These calculated values have been blurred a little, so none is exact

With approximate HSE06, we obtain for a Li_Zn-F_O pair in monoclinic indium gallium zinc oxide (space group P2/m, monoclinic) (an ordered alloy) a (2+/+) double donor level below the conduction band of 2.91 eV.